Surrogate-model predictions

estimated r2SCAN+rVV10 gives β-Co(111) grown on NaCl-type PaAs(100) a work of interfacial separation of 3.61 J/m².
estimated r2SCAN+rVV10 predicts that hexagonal Co(0001) grown on cubic TiIr3(110) has a work of interfacial separation of 4.24 J/m².
estimated r2SCAN+rVV10 predicts that Pmmn TaNi3(001) on R-3m Pt2Te3(0001) has a work of interfacial separation of 1.81 J/m².
estimated r2SCAN+rVV10 gives tetragonal Pd4S(100) grown on rhombohedral CdCl2(0001) (remark: this method failed a lab check: work of separation) a work of interfacial separation of 0.52 J/m².
estimated r2SCAN+rVV10 gives hexagonal CrSb(0001) grown on tetragonal ZrSiS(001) a work of interfacial separation of 0.98 J/m².
estimated r2SCAN+rVV10 gives pyrite CuS2(100) grown on hexagonal Hf3Al3C5(0001) a work of interfacial separation of 2.75 J/m².
estimated r2SCAN+rVV10 predicts that Fm-3m PbS(111) on P-3m1 HfSe2(0001) has a work of interfacial separation of 0.24 J/m².
estimated r2SCAN+rVV10 predicts that hexagonal NbSe2(0001) grown on trigonal Te(10-10) (remark: this method failed a lab check: work of separation) has a work of interfacial separation of 0.35 J/m².
estimated r2SCAN+rVV10 predicts that tetragonal Sn(110) grown on rutile-type IrO2(110) has a work of interfacial separation of 2.26 J/m².
estimated r2SCAN+rVV10 gives cubic Cu3Au(110) grown on orthorhombic ZrSi(111) a work of interfacial separation of 2.77 J/m².
estimated r2SCAN+rVV10 gives NaCl-type TbAs(100) grown on B1 LiF(100) (remark: this method failed a lab check: work of separation) a work of interfacial separation of 0.52 J/m².
estimated r2SCAN+rVV10 gives orthorhombic YCuS2(100) grown on orthorhombic Zn2SnO4(001) [spinel (100)] a work of interfacial separation of 1.04 J/m².
estimated r2SCAN+rVV10 predicts that hexagonal YB2(10-11) grown on L12 NbRh3(111) has a work of interfacial separation of 3.82 J/m².
estimated r2SCAN+rVV10 gives P6/mmm LaZn5(11-21) on I4/mmm Sr4P2O(001) (remark: this method failed a lab check: work of separation) a work of interfacial separation of 1.45 J/m².
estimated r2SCAN+rVV10 predicts that hexagonal WS2(0001) grown on orthorhombic AgCuS(001) has a work of interfacial separation of 0.38 J/m².
estimated r2SCAN+rVV10 gives cubic FeRh(110) grown on monoclinic Ta2Te3(20-1) a work of interfacial separation of 1.15 J/m².